Approximate values from a learned model for possibly hypothetical materials:

At the ML-HSE level, TaMgCrO$_{6}$ in P4$_{2}$nm shows a predicted E$_{g}$ of 1.22 eV.